Predictions of a model fitted to DFT for materials that may not exist:

compound & space group & theory & hole effective mass m$_{h}$* [m_0] \\
\hline
triclinic C$_{28}$H$_{40}$NiO$_{2}$P$_{2}$ & No. 2 & ML-r2SCAN meta-GGA & 19 \\
monoclinic Cs$_{4}$FeIrO$_{6}$ (cesium iron iridium oxide) & No. 5 & ML-r2SCAN+U & 14 \\